Properties predicted by machine learning for possibly hypothetical materials (not calculations):

the cubic RuSe2(100)/cubic ZnSe(110) heterojunction was studied in ML-r²SCAN+rVV10 with HSE06 band edges, where its VBO (RuSe2 − ZnSe) equals 0.03 eV. La(Ca) in CaSr2BN3 (space group P4/mmm) (in the growth that favours it most) was studied in ML-r²SCAN with HSE06 band edges (remark: further charges may be stable), where its formation energy with the Fermi level at midgap equals -0.26 eV. Si(V) in V2CaO6 (space group C2/m) was studied in ML-HSE06 (remark: further charges may be stable), where its transition level ε(-/0) measured from the VBM equals 2.09 eV. Within ML-r²SCAN+rVV10, Re2Mo2ZnS8 (space group Imm2) is found to have a formation energy per atom of -0.82 eV per atom. Within ML-r²SCAN, amorphous La21Zr21O27.3N30.8 (remark: a learned potential made the glass) is found to have a low-frequency dielectric constant of 28.1. LuSiO5B (space group P2_1/c) was studied in ML-r²SCAN, where its hole effective mass equals 5.7 mₑ. In0.75Al0.25P/Hg0.125Cd0.875S0.4375Se0.5625 on GaAs(110) was studied in ML-HSE06 + SOC (remark: this method failed a lab check), where its CBO (Hg0.125Cd0.875S0.4375Se0.5625 − In0.75Al0.25P) equals -0.86 eV. Within ML-r²SCAN+rVV10, amorphous Ge16Te72Se12 (remark: a learned potential made the glass) is found to have a volumetric mass density of 5.33 g/cc. 1L WSSe (S side down) contacted by Zn(10-10) was studied in ML-r²SCAN+rVV10 with HSE06 band edges (remark: this method failed a lab check), where its electron injection barrier equals 0.50 eV. Within ML-r²SCAN, Sr3O7Mn2 (space group P-1) is found to have an elastic shear modulus of 72 GPa. Within ML-r²SCAN with HSE06 band edges, a vanadium-on-Si substitution in Cu2SiS3 (space group Cc) (in the growth that favours it most) (remark: further charges may be stable) is found to have a formation energy with the Fermi level at midgap of 0.83 eV. Within ML-HSE06 + SOC, the Al0.0625Ga0.9375As0.625P0.375/AlxGa1−xAs (x = 0.8125) interface, coherently strained to (001)-oriented In0.25Al0.75P (remark: this method failed a lab check) is found to have a CBO (Al0.8125Ga0.1875As − Al0.0625Ga0.9375As0.625P0.375) of -0.25 eV. rhombohedral Pt2Te3(0001)/rhombohedral NaYS2(10-14), coincidence cell 2 was studied in ML-r²SCAN+rVV10 with HSE06 band edges (remark: this method failed a lab check), where its electron injection barrier equals 1.88 eV. MoSc15Zr7N23 (space group P1) was studied in ML-r²SCAN, where its plasma frequency equals 1.87 eV. In0.1875Al0.125Ga0.6875As0.625P0.375/Al0.25Ga0.75As0.375P0.625 on GaAs(001) was studied in ML-HSE06 + SOC (remark: this method failed a lab check), where its VBO (In0.1875Al0.125Ga0.6875As0.625P0.375 − Al0.25Ga0.75As0.375P0.625) equals 0.11 eV. Within ML-r²SCAN, the (110) face of AlGd6Li3Te12 (space group Cmc2_1) is found to have an ionization energy of 5.06 eV. Within ML-HSE06, amorphous Si93Mg7 oxynitride with 29% N (remark: a learned potential made the glass) is found to have an estimated gap with tail states of 4.68 eV. Within ML-r²SCAN+rVV10 with HSE06 band edges, ZnTiO3(10−14) covered by Ir(111) is found to have an electron injection barrier of 1.84 eV. Ca2La4Hf3O18 (space group Fddd) was studied in ML-r²SCAN+U, where its elastic shear modulus equals 52 GPa. Within ML-r²SCAN, PdTe2 in contact with β-Ga2O3(100) is found to have an interface energy E_int of 1.15 J m⁻². F(i) in InBa2F7 (space group C2/c) was studied in ML-r²SCAN with HSE06 band edges (remark: further charges may be stable), where its transition level ε(-/0) measured from the VBM equals 2.10 eV. Ru2B3 in contact with Ge(001) was studied in ML-r²SCAN with HSE06 band edges (remark: this method failed a lab check), where its electron injection barrier equals 0.56 eV. The (110) surface of V2MnNi9 (space group P4/mmm) was studied in ML-r²SCAN, where its surface energy equals 2.66 J m⁻². Hf2SiN4 (space group Pna2_1) was studied in ML-r²SCAN, where its formation energy per atom equals -1.62 eV per atom.